# Values estimated by a neural network for possibly hypothetical materials

When a cubic AlP(110)/orthorhombic CaNb2O4(010) stack is calculated with ML-r2SCAN+rVV10 with HSE06 band edges, the ΔEv (film relative to the substrate) is -1.88 eV.

When an orthorhombic GeS(100)/orthorhombic BaTiO3(010) stack is calculated with ML-r2SCAN+rVV10 with HSE06 band edges, the ΔEv (film relative to the substrate) is 2.70 eV.

We ran ML-r2SCAN+rVV10 with HSE06 band edges on a cubic Lu2O3(110)/tetragonal ZnSiAs2(110) stack and found that its ΔEv (film relative to the substrate) is -3.10 eV.

When an orthorhombic Na3AgO2(112)/tetragonal InGaAs2(100) [zincblende (110)] stack is calculated with ML-r2SCAN+rVV10 with HSE06 band edges, the ΔEv (film relative to the substrate) is -0.55 eV.

We ran ML-r2SCAN+rVV10 with HSE06 band edges on an orthorhombic ZnSb(010)/wurtzite-derived Zn2PN3(100) stack and found that its ΔEv (film relative to the substrate) is 1.88 eV.

When C2/c Nb2O5(100) on P63/mmc MoTe2(0001) is calculated with ML-r2SCAN+rVV10 with HSE06 band edges, the ΔEv (film relative to the substrate) is -3.27 eV.

We ran ML-r2SCAN+rVV10 with HSE06 band edges on an antifluorite K2S(111)/tetragonal ZnCN2(100) stack and found that its ΔEv (film relative to the substrate) is 1.11 eV.

We ran ML-r2SCAN+rVV10 with HSE06 band edges on a rhombohedral Sb2Te2Se(0001)/rhombohedral ZnPtF6(01-12) stack and found that its ΔEv (film relative to the substrate) is 3.85 eV.

When a rhombohedral BaSiF6(10-10)/ferroelectric orthorhombic HfO2(100) stack is calculated with ML-r2SCAN+rVV10 with HSE06 band edges, the ΔEv (film relative to the substrate) is -2.55 eV.

We ran ML-r2SCAN+rVV10 with HSE06 band edges on Ia-3 Sc2O3(110) on P6322 BaAl2O4(0001) and found that its ΔEv (film relative to the substrate) is 0.38 eV.

We ran ML-r2SCAN+rVV10 with HSE06 band edges on an orthorhombic Rb2S3(100)/kesterite Cu2ZnSnS4(100) stack and found that its ΔEv (film relative to the substrate) is -0.31 eV.

We ran ML-r2SCAN+rVV10 with HSE06 band edges on a tetragonal ZnSiAs2(100)/tetragonal CuInS2(110) stack and found that its ΔEv (film relative to the substrate) is 0.36 eV.